Mn2Zr3Se8 (C2/m, no. 12) by ML-r2SCAN+rVV10 => vibrational free energy at 200 K -2.1 meV per atom
Ba6Sr4Mg15F50 (P2) by ML-r2SCAN+U => vibrational free energy at 200 K 36.5 meV per atom
VAuSn (F-43m) by ML-r2SCAN => vibrational free energy at 200 K -3.6 meV per atom
MgCr2F12 (P-1, no. 2) by ML-r2SCAN+U+rVV10 => vibrational free energy at 200 K 49.8 meV per atom
Cu4SeSO8 (Cm, no. 8) by ML-r2SCAN+U => vibrational free energy at 200 K 55.2 meV per atom
MgCd3O4 (P-43m) by ML-r2SCAN => vibrational free energy at 200 K 36.6 meV per atom
AuAlWO6 (Pbcm, no. 57) by ML-r2SCAN => vibrational free energy at 200 K 67.4 meV per atom
DyBO3 (Pnma, no. 62) by ML-r2SCAN+U => vibrational free energy at 200 K 84.7 meV per atom
BeMg30VO32 (P4/mmm, no. 123) by ML-r2SCAN+U => vibrational free energy at 200 K 72.1 meV per atom
SrTe2 (P4122, no. 91) by ML-r2SCAN+rVV10 => vibrational free energy at 200 K -25.4 meV per atom
Ag3SnF7 (Pmc21, no. 26) by ML-r2SCAN => vibrational free energy at 200 K 13.4 meV per atom
Ba5Ca15P12 (P3) by ML-r2SCAN+rVV10 => vibrational free energy at 200 K 7.5 meV per atom